Surrogate-model predictions

ML-HSE06 gives As at a site normally held by O paired with one In atom in place of a host Ti atom at nearest-neighbour distance in anatase TiO2 (remark: shallow levels aren't counted) a location of ε(+1/0) above the valence band edge of 2.56 eV. ML-predicted HSE06 gives the nearest-neighbour configuration of substitutional Sc on the Hf site and an interstitial N atom in monoclinic HfO2 (space group P21/c) (remark: shallow levels aren't counted) a position of the +1/0 level above the VBM of 2.31 eV. surrogate HSE06 predicts that a nearest-neighbor pair of Mo at a Ga site and Ca in place of one Ga atom in wurtzite GaN (space group P63mc) (remark: shallow levels aren't counted) has a 0/-1 level, VBM-referenced of 2.98 eV. surrogate HSE06 predicts that the -2 state of the Ti_Zn–V_Zn complex in ZnS (zinc-blende) has a migration barrier of 1.52 eV.